Estimated by a model fitted to DFT

| Crystal | Symmetry | System | Theory | Result |
|---|---|---|---|---|
| 4H-SiC | P63mc | Al on Si's site next to Cl on C's site | estimated HSE06 | binding energy associated with Al_Si(-1) + Cl_C(+2) → Al_Si–Cl_C(+1) 1.66 eV |
| hafnium oxide (HfO2) | Pca21 | defect pair of an Y atom occupying a Hf lattice site and vanadium in an interstitial position | ML-HSE06 | binding energy of the complex ((Y_Hf–vanadium_i)^-2 from Y_Hf^-1 + vanadium_i^-1, positive means attraction) 0.12 eV |
| β-Ga2O3 | - | nearest-neighbour configuration of C occupying one O site and the Sr_Ga substitutional defect | surrogate HSE06 | binding energy (positive if they attract) (between neutral defects) 2 eV |
| Si-I | - | F in place of one Si atom paired with Pt substituting for Si | estimated HSE06 | pair binding energy at total charge 0 2.08 eV |
| monoclinic ZrO2 | - | strontium substituting for zirconium paired with tantalum at a zirconium site | ML-predicted HSE06 | binding energy of the pair in charge state +2 0.38 eV |
| Al2O3 | R-3c | +1 state of interstitial Ni atoms, corundum | surrogate HSE06 | migration barrier 1.9 eV |
| HfZrO4 | Pc | complex of Y occupying one Hf site and Zr occupying one Hf site at nearest-neighbour separation, an ordered alloy | estimated HSE06 | reaction energy gain for Y_Hf(-1) + Zr_Hf(-1) → Y_Hf–Zr_Hf(-2) -0.12 eV |